Within ML-DFT-r2SCAN, YCo2Al (R-3m, No. 166) is found to have a bulk modulus (K) of 95 GPa.